Properties predicted by machine learning for real and hypothetical materials (not simulated directly).

When O vacancy in CaTiSiPtO7 [Cmmm] is calculated with ML-DD-RSH-CAM (remark: further charges may be stable), the transition level above valence band (+1/0) is 2.11 eV.

We ran ML-HSE06 + SOC on the interface of InGaAs (In fraction 0.8125) with InAlSb (In fraction 0.5) on a (001) InP substrate (remark: this method failed a lab check) and found that its electron barrier from the first layer into the second is 0.97 eV.

We ran ML-r²SCAN+U on MnFeTi(AsO4)3 [R3c] and found that its bulk modulus is 135 GPa.

We ran ML-HSE06 + SOC on the interface of In0.1875Al0.0625Ga0.75As with In0.4375Al0.5625As0.375P0.625 on a (001) GaAs substrate (remark: this method failed a lab check) and found that its hole barrier from the first layer into the second is 0.58 eV.

When monoclinic SrPd2F6 [No. 12] is calculated with ML-r²SCAN+rVV10, the mean electron mass is 3.4 electron masses.

We ran ML-DFT-HSE06 on amorphous Ta51Al32Si17 oxide (remark: a learned potential made the glass) and found that its predicted gap with tail states is 4.82 eV.

When rhombohedral Ba4PoMo2O12 [No. 166] is calculated with ML-DFT-r2SCAN, the energy of formation is -2.54 eV per atom.

We ran ML-DFT-HSE06 on monoclinic Li4TiOsO6 [No. 5] and found that its predicted band gap is 1.55 eV.

When the interface of In0.375Al0.25Ga0.375As with ZnSTe (Te fraction 0.4375) on a (001) GaAs substrate is calculated with ML-HSE06 + SOC (remark: this method failed a lab check), the hole barrier from the first layer into the second is 0.48 eV.

When La3PbN [Pm-3m] is calculated with ML-r²SCAN, quasi-harmonic to first order, the mean linear thermal expansion at 300 K by r2SCAN is 9.9 10⁻⁶/K.

When amorphous Si66Sc19Y15 oxide is calculated with ML-DFT-HSE06 (remark: a learned potential made the glass), the predicted gap with tail states is 5.78 eV.

When the (101) surface of orthorhombic SrIrTe3 [No. 62] is calculated with ML-DFT-r2SCAN, the work function is 4.56 eV.

When monoclinic SrPb2TeO6 [No. 14] is calculated with ML-DFT-r2SCAN, the hole mass is 2.68 m_e.

When interstitial O (O(i)) diffusion in monoclinic Hf2O2SeS [No. 4] (path: the easiest) is calculated with ML-r²SCAN on a learned potential's paths, the migration barrier is 0.62 eV.

We ran ML-DFT-r2SCAN on the (10-11) surface of hexagonal V3Zn2N2 [No. 194] and found that its work function is 4.05 eV.

When the (103) surface of RbLiC2 [P4/nmm] is calculated with ML-DFT-r2SCAN, the surface energy is 0.27 J/m².

When amorphous boron-carbon-nitrogen-hydrogen (39 at.% B, 6 at.% C, 25 at.% N and 30 at.% H, 2.007 g/cm3) is calculated with ML-r²SCAN+rVV10 (remark: a learned potential made the glass), the Young's modulus is 160 GPa.

We ran ML-r²SCAN+D4 on Lu2ScC2 [P-3m1] and found that its shear modulus is 42.4 GPa.

We ran ML-DFT-PBEsol on the (100) surface of tetragonal Sc2MnIrN [No. 139] and found that its surface energy is 1.82 J/m².

We ran ML-r²SCAN+rVV10 on GaAs (110) with a SiC (110) [F-43m] overlayer (remark: this method failed a lab check) and found that its work of separation is 1.93 J/m².

We ran ML-DFT-r2SCAN on Zr on InGaP2(110) and found that its interface energy is -2.35 J/m².

When C20H12F2N2 [C2/c] is calculated with ML-r²SCAN+rVV10, the mean electron mass is 4.5 electron masses.

When OsIr3 [P63/mmc] is calculated with ML-DFT-r2SCAN, the energy of formation is 0.05 eV per atom.

When the interface of BaTiO3 with PbZr0.75Sn0.25O3 on a (001) KTaO3 substrate is calculated with an ML model of a dielectric-dependent hybrid + SOC (remark: this method failed a lab check), the electron barrier from the first layer into the second is 0.40 eV.

We ran ML-r²SCAN+rVV10 on amorphous Ge34As28S38 (remark: a learned potential made the glass) and found that its density is 3.88 g/cm³.

When 1L MoSe2/Cu (111) is calculated with ML-r²SCAN+rVV10 with HSE06 band edges (remark: this method failed a lab check), the electron barrier is 0.60 eV.

We ran ML-r²SCAN+rVV10 on Cs6Zn9Ge2Se13S3 [Pmn21] and found that its energy of formation is -1.00 eV per atom.

We ran ML-DFT-r2SCAN on a dilute Ge impurity in cubic W [No. 229] and found that its heat of solution from its element is 1.20 eV.

We ran ML-DFT-r2SCAN on paired N-on-Se and Se-on-N antisites in cubic Ba4P6N12Se [No. 217] (charge: 0) and found that its energy to exchange two nearby atoms is 5.14 eV.

When monoclinic Li2MnCo2Se6 [No. 12] is calculated with ML-DFT-HSE06, the predicted band gap is 0.57 eV.

When the (110) surface of cubic Fr2SiF6 [No. 225] (from the bulk band edges) is calculated with ML-DFT-HSE06, the ionization potential is 9.56 eV.

We ran ML-DFT-HSE06 on the (001) surface of monoclinic Co2Mn3O8 [No. 12] (from the bulk band edges) and found that its ionization potential is 6.78 eV.